Approximate values from a learned model (not calculations):

Compound; Symmetry; Functional; Result
Fe2O2(MoO3); P-3m1; ML-r2SCAN+U and HSE06; high-frequency dielectric constant ε∞ 4.77
BaInSi4N7; P63mc; ML-DFT-r2SCAN; electronic dielectric permittivity εel (r2SCAN meta-GGA) 4.79